- Li$_2$Tl$_2$NpS$_4$ (space group No. 12): ML-r²SCAN and r²SCAN+rVV10 n$_{max}$ − n$_{min}$ 0.178
- KCuZrF7 (space group Cmcm): ML-DFT-r2SCAN n$_{max}$ − n$_{min}$ 0.038
- Sr2Li8NbSO7 (space group P4/nmm): ML-DFT-HSE06 n$_{max}$ − n$_{min}$ 0.016
- ScV2GaFeCuO8 (space group C2/m): ML-DFT-HSE06 n$_{max}$ − n$_{min}$ 0.184
- C$_5$H$_9$N$_2$O$_8$Sm (space group No. 20): ML-PBE0, of the electrons alone, at long wavelengths n$_{max}$ − n$_{min}$ 0.050
- Zn2TiO4 (space group Pnma): ML-HSE06, of the electrons alone, at long wavelengths n$_{max}$ − n$_{min}$ 0.050
- Hf$_2$Nd$_2$O$_7$ (space group No. 62): ML-HSE06, of the electrons alone, at long wavelengths n$_{max}$ − n$_{min}$ 0.029
- YAl$_3$C$_3$ (space group No. 12): ML-DFT-r2SCAN n$_{max}$ − n$_{min}$ 0.284
- Sn$_3$I$_4$Br$_2$ (space group No. 43): ML-r²SCANh, of the electrons alone, at long wavelengths n$_{max}$ − n$_{min}$ 0.308
- rubidium strontium orthophosphate (space group No. 62): ML-DFT-r2SCAN n$_{max}$ − n$_{min}$ 0.016
- sodium aluminum dioxide (space group No. 227): ML-DFT-r2SCAN n$_{max}$ − n$_{min}$ 0.000
- Ba$_6$ScGa(BO$_3$)$_6$ (space group No. 148): ML-r²SCANh, of the electrons alone, at long wavelengths n$_{max}$ − n$_{min}$ 0.022
- KScSiSe4 (space group P1): ML-r²SCAN and r²SCAN+rVV10 n$_{max}$ − n$_{min}$ 0.422
- Bi3CoO7 (space group Pm): ML-r²SCAN+U and HSE06 n$_{max}$ − n$_{min}$ 0.262
- Ag3Cu3P2S8 (space group P1): ML-DFT-r2SCAN n$_{max}$ − n$_{min}$ 0.068
- Ca5SeO4 (space group I4/mmm): ML-r²SCAN, of the electrons alone, at long wavelengths n$_{max}$ − n$_{min}$ 0.010